Surrogate-model predictions

When Mo migration by the interstitial mechanism in GeO2 (space group P42/mnm) (rutile, charge +3) is calculated with ML-r2SCAN, the hopping barrier for long-range diffusion is 2.08 eV. We ran ML-predicted r2SCAN meta-GGA on vanadium migration by the interstitial mechanism in Si (space group Fd-3m) (diamond-cubic, charge +1) and found that its migration barrier is 1.23 eV. We ran estimated r2SCAN on interstitial He diffusion in SiC (space group P63mc) (4H, charge +2) and found that its migration barrier is 2.09 eV. When W atom at an interstitial site in the +1 charge state in Ga2O3 (space group C2/m) (β-phase) is calculated with surrogate r2SCAN, the diffusion barrier is 0.95 eV. We ran ML-HSE06 on mobile interstitial Au in the +1 charge state in LiTaO3 (rhombohedral) and found that its migration barrier is 0.9 eV. When Pd_i(0) in YF3 (orthorhombic) is calculated with ML-HSE06, the long-range migration barrier is 0.75 eV. When vanadium migration by the interstitial mechanism in HfO2 (space group P21/c) (monoclinic, charge +3) is calculated with ML-r2SCAN, the migration barrier is 2.62 eV. When Ta in interstitial configuration with charge +1 in Ge (diamond-cubic) is calculated with ML-estimated HSE06, the migration barrier is 1.6 eV. We ran ML-predicted r2SCAN on Ni-site O with an adjacent Ni vacancy in orthorhombic NiSi and found that its long-range migration barrier is 2.06 eV. We ran estimated r2SCAN on interstitial Hf [+2] in bixbyite Sc2O3 and found that its diffusion barrier is 2.29 eV. When vacancy-mediated vanadium diffusion on the Zr sublattice in rocksalt zirconium nitride is calculated with estimated r2SCAN, the migration barrier is 3.77 eV. When P_int, q = +3 in In2O3 (bixbyite) is calculated with ML-predicted r2SCAN, the migration barrier is 1.61 eV. When I_C with a neighbouring V_C carrying total charge -1 in C (space group Fd-3m) (diamond-cubic) is calculated with ML-HSE06, the migration barrier is 10.05 eV. We ran ML-r2SCAN on the interstitial Sb atom in the +1 charge state in zinc-blende GaP and found that its migration barrier is 0.89 eV. When the -3 state of Y-site Mn with an adjacent Y vacancy in rhombohedral YOF is calculated with ML-estimated r2SCAN, the kinetic barrier to long-range diffusion is 2.95 eV. When interstitially diffusing Cd, q = +2 in GaAs (zinc-blende) is calculated with surrogate r2SCAN, the rate-limiting migration barrier is 0.62 eV. We ran estimated HSE06 on mobile interstitial C, q = -2 in ZnO (space group P63mc) (wurtzite) and found that its rate-limiting migration barrier is 1.58 eV. We ran estimated r2SCAN on Be in interstitial configuration in charge state +2 in LaAlO3 (space group R-3c) (rhombohedral) and found that its migration barrier is 1.46 eV. When Ni on Al moving with a neighbouring V_Al, q = -2 in zinc-blende AlAs is calculated with surrogate r2SCAN, the activation energy for migration is 1.99 eV. When vacancy-mediated Sc_Cd (V_Cd partner), q = -1 in CdTe (space group F-43m) (zinc-blende) is calculated with estimated r2SCAN, the kinetic barrier to long-range diffusion is 1.21 eV. When vacancy-mediated In diffusion in Ta (space group Im-3m) (bcc, on Ta's site, paired with a vacancy of Ta) is calculated with ML-estimated r2SCAN, the migration barrier is 0.97 eV. When Ga_O–V_O pair in the +1 charge state in TiO2 (rutile) is calculated with estimated r2SCAN, the migration barrier is 2.01 eV. We ran ML-r2SCAN on migration of interstitial zinc in ZrO2 (space group P21/c) (monoclinic, charge +2) and found that its rate-limiting migration barrier is 2.14 eV. When interstitially diffusing Cu in the -1 charge state in La2O3 (space group P-3m1) (hexagonal) is calculated with estimated HSE06, the migration barrier is 0.79 eV. When Al hopping via vacancies in Ru (space group P63/mmc) (hcp, on Ru's site, paired with a vacancy of Ru) is calculated with ML-r2SCAN, the kinetic barrier to long-range diffusion is 2.1 eV. We ran surrogate HSE06 on the +1 state of Ti(i) in InGaAs2 (space group P-4m2) (ordered zinc-blende) and found that its migration enthalpy is 1.04 eV. We ran estimated HSE06 on interstitially diffusing B in charge state -1 in bixbyite Y2O3 and found that its migration energy is 1.9 eV. When interstitial Zn, q = 0 in Al2O3 (space group R-3c) (corundum) is calculated with ML-estimated r2SCAN, the migration barrier is 1.32 eV. We ran ML-estimated r2SCAN on N hopping via vacancies in ZnS (space group F-43m) (zinc-blende, on S's site, paired with a vacancy of S, charge +1) and found that its migration barrier is 1.96 eV. When the 0 state of interstitial Cu atoms in ZrSiO4 (space group I41/amd) (zircon-type) is calculated with estimated r2SCAN, the migration barrier is 0.15 eV. When Mn_i in charge state +3 in SnO (tetragonal) is calculated with surrogate HSE06, the long-range migration barrier is 0.7 eV. When Ta-site Mg with an adjacent Ta vacancy in rock-salt TaC is calculated with surrogate r2SCAN, the migration energy is 4.75 eV.